Surrogate-model predictions

ML-r2SCAN+rVV10 gives monoclinic BiVO₄(110) on top of tetragonal CuPN₂(110) a work of separation of 0.76 J/m².
ML-r2SCAN+rVV10 predicts that Pnma Ba3GeO(010) on P42/nmc ZrO2(100) has a work of separation of 1.4 J/m².